# Approximate values from a learned model (not first-principles results)

ML-r²SCAN with HSE06 band edges run on ScGa3 on Ga2AsSb(001) (remark: this method failed a lab check) finished: n-type Schottky barrier height = -0.06 eV
ML-r²SCAN+rVV10 with HSE06 band edges run on Sn(100)/wurtzite-structured ZnO(11−20) finished: n-type Schottky barrier height = -0.14 eV
ML-r²SCAN run on SrSi2Al2O8 in Pnma finished: static relative permittivity = 6.27
ML-r²SCAN run on Ca4RuGa in C2/c finished: ω_p = 2.37 eV
ML-PBEsol run on TiTa11Ga3Si in Cm finished: shear elastic modulus = 67 GPa
an ML model of a dielectric-dependent hybrid + SOC run on Sr0.5Pb0.5ZrO3/La0.5Bi0.5Al0.25Sc0.75O3 on AgNbO3(001) (remark: this method failed a lab check) finished: conduction band offset of La0.5Bi0.5Al0.25Sc0.75O3 with respect to Sr0.5Pb0.5ZrO3 = -0.52 eV
ML-r²SCAN run on BaRh2O4 in Pmmn, (001) face, from the bulk band edges finished: ionization potential = 3.27 eV
ML-r²SCAN+rVV10 run on Mg2Sc4ZnSe9 in Ama2 (remark: without LO-TO splitting) finished: top zone-centre optical mode = 317 1/cm
ML-r²SCAN+rVV10 run on LiCoO2(10-14)/BaAu2P4(001) interface (remark: this method failed a lab check) finished: work of separation per unit area = 1.20 J m-2
ML-r²SCAN+rVV10 with HSE06 band edges run on Cu2ZnSnS4(001) covered by NaHF2(01-12), fit 2 finished: valence band offset of NaHF2 with respect to Cu2ZnSnS4 = -5.57 eV
ML-HSE06 run on In2SiSe in I-42d finished: estimated energy band gap = 1.09 eV
ML-r²SCAN+rVV10 with HSE06 band edges run on CsRbNi3S4 in P63/mmc, S monovacancy, in the growth that favours it most (remark: further charges may be stable) finished: formation energy with the Fermi level at midgap = 1.34 eV
ML-r²SCAN run on Re2BeB3 in P3m1 finished: intrinsic resistivity at 300 K = 18.6 μΩ cm
ML-r²SCAN+rVV10 run on Ti(0001)/shcherbinaite-structured V2O5(001) (remark: this method failed a lab check) finished: interface separation energy = 4.87 J m-2
ML-BEEF-vdW, on RPBE's structures run on Y3MnC4 in Immm, (015) face finished: adsorption energy ΔE_H calculated with the BEEF-vdW functional = -0.91 eV
ML-r²SCAN+rVV10 run on C9H17AsO6 in P21, one arsenic and one oxygen atom with their lattice sites swapped, charge: 0 finished: swap energy ΔE_swap for two nearby atoms = 2.78 eV